Neural-network predictions for materials that may not exist

[ML-DFT (r2SCAN)] Al2DyGa4 (space group Immm): optical dielectric constant (imaginary part, 633 nm) = 36.5
[ML-r2SCAN+rVV10 shifted to the HSE06 gap] CoRbSe3Y (space group Cmcm): birefringence Δn at 589 nm = 0.44
[ML-DFT (r2SCAN)] AgMg6Pd2 (space group P-3m1): lowest bare plasma energy over all polarisations = 6.91 eV
[ML-DFT (r2SCAN)] Cs3SrTi2HgN7 (space group R3): polaronic binding energy of a hole = 131 meV